# A fitted model's guesses for possibly hypothetical materials (not simulated directly)

When Rb13AgW6Se2S33 (space group I4/mcm, #140) is calculated with ML-HSE06, the predicted band gap with spin-orbit coupling is 2.13 eV.